Estimates only: a machine-learned model predicted what each named method would give, and no value below is a calculation or measurement. Some random noise has been added.

Applied to a defect pair in silicon with an extra F atom between lattice sites next to the Na-on-Si substitution, ML-estimated HSE06 gives the pair dissociation energy (energy needed to split the neutral pair into isolated neutral defects) as 2.7 eV.
In the ML-estimated r2SCAN description of the Zn(0001)/W-ended WC(0001) (tungsten carbide structure) stack with 2.0e14 B atoms per square centimetre between the layers (remark: not checked against measurements), the relaxed interfacial work of separation is 2.9 J/m2.
If ML-estimated r2SCAN is used for the Rh(111)-on-α-cristobalite-type SiO2(111) interface carrying Cr at 0.59 monolayer coverage (remark: not checked against measurements), the resulting film-substrate work of separation (including relaxation, with the impurity remaining on the surface where it is more stable) is about 1.58 J/m2.
Q: What is the ML-estimated r2SCAN work of separation (relaxed separated slabs minus the joined interface, per unit area, with the impurity on its preferred side) for the Pt(111)/baddeleyite-type HfO2(-111) stack with Zr at a dose of 4.6e14 cm^-2 between the layers (remark: not checked against measurements)? A: 1.6 J/m².
Using ML-estimated HSE06, we find that the incremental binding energy (separate cluster and interstitial minus the combined complex, all neutral) for the defect in Ge made by adding S at an interstitial site to a dopant-vacancy complex of composition As4V is 1.1 eV.
The ML-estimated HSE06 data give the pair binding energy for the O_i defect and the B interstitial on neighbouring sites in fluorite CaF2 (remark: all defects neutral) as about 9.0 eV.
According to ML-estimated r2SCAN+rVV10, the work of separation for Pd(001) on Pd-ended delafossite-type PdCoO2(0001) with a sheet density of 4.9e14 N atoms per cm² trapped beneath the film (remark: this method has passed no lab check, and failed one on pairs that react) equals 3.53 J/m².
Method: ML-estimated r2SCAN; property: segregation energy (minimum dopant energy over interface sites minus its energy within the semiconductor); structure: O at an interstitial site at the buried interface of WGe2 (MoSi2 type)-covered Si(001) (remark: an idealized interface); value: about -0.19 eV.
In this work, the defect-defect binding energy for the V_Mg defect in rock-salt MgO after capturing the S_i defect (remark: all defects neutral) at the ML-estimated HSE06 level is 4.06 eV.
What does ML-estimated HSE06 give for the binding energy (cost of moving the two defects far apart, all species neutral) of the Bi_Zn substitutional defect in the first coordination shell of an extra Pt atom between lattice sites in InGaZnO4? about 0.8 eV.
Here the segregation energy per dopant atom for an extra Cl atom between lattice sites at an interface site in the amorphous Al0.8Y0.2O1.5/Ge(001) stack (remark: an idealized interface; a learned potential made the glass) is given by ML-estimated r2SCAN as -4.1 eV.
For a defect pair in bulk 2H-WS2 with Br at a site normally held by S next to interstitial Zr, the ML-estimated HSE06 defect-pair binding energy (all species neutral, positive for attraction) is about 0.8 eV.
The value we adopt for the ML-estimated HSE06 binding energy (neutral pair relative to its separate neutral parts, positive if bound) of Si occupying one P site and interstitial Cl in adjacent positions in the zinc-blende GaP lattice is 1.46 eV.
The total binding energy (energy released on assembling the neutral cluster from isolated neutral defects) that ML-estimated HSE06 assigns to a dopant-vacancy complex of composition B3GeV in Si (Fd-3m) is about 2.5 eV.
The ML-estimated r2SCAN+rVV10 value of the relaxed work of separation for TaN(001) (rock salt structure) covered first with Cl at 7.6 atoms per nm² and then with Al3Sc(111) (remark: this method has passed no lab check, and failed one on pairs that react) is 1.2 J/m².
